At the ML-r2SCAN+U level, hexagonal B₂FeH₂KO₆ (P6₃mc, hexagonal) shows an in-plane (ab) hole effective mass of 2.15 m0. According to ML-r2SCAN, ErMg3Ni8 (Amm2) has a universal anisotropy index A^U of 0.167. According to ML-r2SCAN+U, inverse spinel Al₂NiO₄ (P4₁22, tetragonal) has a largest spin magnetic moment in an atom-centered sphere of 1.70 Bohr magnetons. At the ML-r2SCAN level, tetragonal AsErOZn (P4/nmm, tetragonal) shows a maximum phonon gap of 69 1/cm. At the ML-r2SCAN+rVV10 and r2SCAN level, tetragonal BGaMnTe₄ (I4̄, tetragonal) shows a largest shear piezoelectric strain coefficient of 5.0 pC/N. At the ML-r2SCAN level, trigonal CaO₆RhU (P3̄1c, trigonal) shows a θ_D (from mean phonon frequency) of 652 K. At the ML-r2SCAN+rVV10 and r2SCAN level, tetragonal HgIn₂Te₄ (I4̄, tetragonal) shows a 12 component of the elastic stiffness tensor in Voigt notation of 22 GPa. According to ML-r2SCAN, monoclinic Na₂O₄OsRb₂ (C2/m, monoclinic) has a separation of the two highest valence bands in the VBM spin channel of 0.234 eV. At the ML-r2SCAN level, LaZn4In3 (P4/mmm) shows a volume-normalised absorption cross-section of a small spherical particle in water over 400–700 nm of 11.4 μm²/μm³. According to ML-r2SCAN, monoclinic Li₅O₅Ta (C2/c, monoclinic) has a high-frequency edge of the phonon DOS of 862 1/cm. At the ML-r2SCAN shifted to the HSE06 gap+SOC level, triclinic AgBiLa₂Te₅ (P1̄, triclinic) shows an energy at which direct absorption first reaches 1 per micrometre of 1.05 eV. According to ML-r2SCAN, orthorhombic Hf₂IrSb₂Si₂W₃ (Amm2, orthorhombic) has a total density of states (TDOS) at E_F of 0.404 per eV per atom.